ML estimates for known or invented materials (not calculations)

Calculations on C10H20O4(302) (space group P-1) with ML-r2SCAN+rVV10 yield an ionization potential of 6.03 eV.

With ML-r2SCAN+rVV10 with HSE06 band edges, we obtain for the Au (110)–single-layer Bi2Se3 interface (remark: this method failed a lab check) an electron barrier of -0.77 eV.

With ML-r2SCAN+rVV10, we obtain for C11H12ClFN2O2 (space group P-1) a mean electron mass of 6.8 electron masses.

With ML-r²SCAN, we obtain for SnGeC (space group Cmmm) a predicted band gap of 0.00 eV.

With ML-r²SCAN, we obtain for Pt5Ga4Zn8TiY4 (space group Pm) a shear modulus of 41.4 GPa.

With ML-r2SCAN+rVV10, we obtain for cubic CdS (111)A covered by GaPO4 (0001) (remark: this method failed a lab check) a work of separation of 1.51 J/m².

With ML-r2SCAN+rVV10, we obtain for amorphous Al84Si11O5 oxide (remark: a learned potential made the glass) a density of 3.11 g/cm³.

With ML-PBEsol+SOC, we obtain for PdRh3Ba8 (space group R-3m) a resistivity at 300 K of 45.5 μΩ cm.